Estimates for ideal, clean interfaces

crystal  theory  remark  work of separation (WoS) [J m⁻²]
MgF₂(100) covered by Ni₃N(101̄1)  ML-r2SCAN+rVV10  this method failed a lab check: work of separation  0.78
K₂Se₃(010) covered by Cu(100)  ML-r2SCAN+rVV10  this method failed a lab check: work of separation  1.91
VRh₃(100) covered by Na(110)  ML-r2SCAN+rVV10  -  1.53
SnO(001) covered by Cs₂PbCl₆(111)  ML-r2SCAN+rVV10  -  0.25
Pnma TiSi(210) on Pm-3m LaPb3(100)  ML-r2SCAN+rVV10  -  1.78
Ir(110) covered by ZrGe(001)  ML-r2SCAN+rVV10  -  4.17
NbB(010) covered by PtGe₂(110)  ML-r2SCAN+rVV10  -  3.51
ZnAs₂(100) covered by GaP(110)  ML-r2SCAN+rVV10  -  0.45
SnO₂(100) covered by Rb₂PtCl₆(100)  ML-r2SCAN+rVV10  -  0.23
ZrTe₂(0001) covered by LaBi(100)  ML-r2SCAN+rVV10  -  0.61
RbCl(100) covered by BaHI(001)  ML-r2SCAN+rVV10  -  0.2
Tb(101̄0) covered by Ti₃AlC(100)  ML-r2SCAN+rVV10  -  2.6
SrGeTeO₆(112̄0) covered by Cu₃Au(111)  ML-r2SCAN+rVV10  this method failed a lab check: work of separation  1.74
Pm-3n V3Sb(100) on Fd-3m Y2Ti2O7(100)  ML-r2SCAN+rVV10  this method failed a lab check: work of separation  1.97
AgAlSe₂(110) covered by Hf(101̄0)  ML-r2SCAN+rVV10  this method failed a lab check: work of separation  2.36
P4/mmm CoPt(001) on Pm-3m RbCaF3(100)  ML-r2SCAN+rVV10  this method failed a lab check: work of separation  0.6
AlB2-type YSi₂(101̄0) covered by Sr₂Nb₅O₉(001)  ML-r2SCAN+rVV10  -  1.22
P-3m1 ZrTe2(0001) on Pnma Pt2Ge3(100)  ML-r2SCAN+rVV10  -  0.99
MgSe(100) covered by KHoS₂(101̄1)  ML-r2SCAN+rVV10  -  0.37
Ba₄As₂O(001) covered by WTe₂(001)  ML-r2SCAN+rVV10  this method failed a lab check: work of separation  0.56
Pt₂Si₃(101̄0) covered by NbGa₃(001)  ML-r2SCAN+rVV10  -  2.36
Fm-3m ErSb(100) on R32 Ni3Se2(11-20)  ML-r2SCAN+rVV10  -  2
Cmcm TaB(111) on Pna21 BeSiN2(100)  ML-r2SCAN+rVV10  this method failed a lab check: work of separation  2.63
Sm(0001) covered by YRh₂(111)  ML-r2SCAN+rVV10  -  2.97